Approximate values: calculated results with some random noise added.

Modelling Si(Zn)-Cu(Zn) in wurtzite zinc monoxide (P6₃mc) with approximate hybrid DFT (HSE06), one finds that the association energy for neutral defects (positive means attraction) is about 1.39 eV.
The association energy for neutral defects (positive means attraction) obtained with approximate hybrid DFT (HSE06) for Oᵢ-B(Si) in 4H-carborundum (P6₃mc) (remark: B_Si–O_i can rearrange into a lower defect) is 1.2 eV.
Entry for Ag on Zn's site next to interstitial H in wurtzite ZnO (P63mc): approximate hybrid DFT (HSE06) association energy for neutral defects (positive means attraction) = 2.38 eV.
For B on C's site next to B on C's site in 4H-SiC (P63mc), the approximate hybrid DFT (HSE06) association energy for neutral defects (positive means attraction) is about 1.24 eV.
We report the approximate hybrid DFT (HSE06) association energy for neutral defects (positive means attraction) for In(Si)-As(Si) in elemental silicon-I as about 1.95 eV.
Result for F on O's site next to Fe on Ga's site in β-Ga2O3 (C2/m), approximate hybrid DFT (HSE06) level, association energy for neutral defects (positive means attraction): 1.34 eV.
Based on approximate hybrid DFT (HSE06), the association energy for neutral defects (positive means attraction) for V(Zn)-Ga(Zn) in indium gallium zinc oxide (P2/m, ordered mixed crystal) (remark: the host may rearrange around v_Zn(0)) is estimated at 2.4 eV.
